# Properties predicted by machine learning for real and hypothetical materials (not simulated directly)

According to ML-r²SCAN+U, RaCr2RuRhO9 (P3, #143) has a conduction-band effective mass of 9.7 m_e.

At the ML-r²SCAN+rVV10 level, S16H16ClN3O4 (P-1) shows a conduction-band effective mass of 6.6 m_e.

According to ML-r²SCAN+rVV10, C5H7N3O4 (P-1, #2) has a conduction-band effective mass of 6.8 m_e.

At the ML-r2SCAN level, Zr2N2Te (Immm, #71) shows a conduction-band effective mass of 0.49 m_e.

According to ML-r²SCAN+rVV10, TlNaBr2Cl2 (C2/c, #15) has a conduction-band effective mass of 0.63 m_e.

At the ML-r2SCAN level, Sr3N4O13 (Amm2, #38) shows a conduction-band effective mass of 3.6 m_e.

At the ML-r²SCAN+rVV10 level, Bi2GeS4 (Cmcm, #63) shows a conduction-band effective mass of 0.267 m_e.

According to ML-r²SCAN+rVV10, AlWReO8 (P3m1, #156) has a conduction-band effective mass of 7.4 m_e.

According to ML-r2SCAN, NaGa2Hf2N5 (P3m1) has a conduction-band effective mass of 0.51 m_e.

At the ML-r²SCAN+U level, Mg2Fe6P4S5O16 (P-1) shows a conduction-band effective mass of 22.7 m_e.

According to ML-r2SCAN, MgHgSiS4 (C2/m, #12) has a conduction-band effective mass of 0.38 m_e.

According to ML-r²SCAN+rVV10, HgC4N3H5Cl2 (P21/m) has a conduction-band effective mass of 1.28 m_e.

At the ML-r²SCAN+rVV10 level, BiSnScS4 (P2_1, #4) shows a conduction-band effective mass of 0.59 m_e.

According to ML-r2SCAN, CuCrAs2S6 (C2, #5) has a conduction-band effective mass of 1.87 m_e.

At the ML-r²SCAN+rVV10 level, Mg3Ge6AsI2F24 (P-1) shows a conduction-band effective mass of 6.0 m_e.

According to ML-r2SCAN, BaZrAlP3O12 (P-1, #2) has a conduction-band effective mass of 7.7 m_e.

According to ML-r2SCAN, CaB9N (R-3m) has a conduction-band effective mass of 0.40 m_e.

According to ML-r2SCAN, Cr2(SiN2)3 (R-3c, #167) has a conduction-band effective mass of 2.19 m_e.

According to ML-r2SCAN, CaLu2B5O7F9 (Pna2_1, #33) has a conduction-band effective mass of 0.64 m_e.

According to ML-r2SCAN, Ba2SrTeO6 (R-3) has a conduction-band effective mass of 0.48 m_e.

According to ML-r²SCAN+rVV10, SrHg2Te3 (Cc, #9) has a conduction-band effective mass of 0.127 m_e.

At the ML-r2SCAN level, K3Zn2AuO6 (P2_12_12, #18) shows a conduction-band effective mass of 2.8 m_e.

According to ML-r²SCAN+rVV10, Ba2CaP2 (Cmc2_1, #36) has a conduction-band effective mass of 0.54 m_e.

At the ML-r2SCAN level, SrAsO2Br (P2_1/m, #11) shows a conduction-band effective mass of 0.93 m_e.

According to ML-r2SCAN, Ba2ZnCu3Ag4F16 (Pnma, #62) has a conduction-band effective mass of 15.9 m_e.

At the ML-r²SCAN+rVV10 level, Cs20Si9Te7 (I-42d, #122) shows a conduction-band effective mass of 1.58 m_e.

At the ML-r²SCAN+U level, Tl2MoF6 (P-1, #2) shows a conduction-band effective mass of 12.3 m_e.

At the ML-r²SCAN+U level, LuCo(CO3)2 (R-3) shows a conduction-band effective mass of 10.0 m_e.

According to ML-r2SCAN, Sr2TeS (R-3m, #166) has a conduction-band effective mass of 0.40 m_e.

At the ML-r²SCAN+U+rVV10 level, K2LiPuBr6 (P2_1/c, #14) shows a conduction-band effective mass of 43 m_e.

At the ML-r²SCAN+rVV10 level, Ba2CdCl6 (P2_1/c, #14) shows a conduction-band effective mass of 0.63 m_e.

At the ML-r²SCAN+rVV10 level, Rb3HfBi3Se4S4 (P-1, #2) shows a conduction-band effective mass of 0.45 m_e.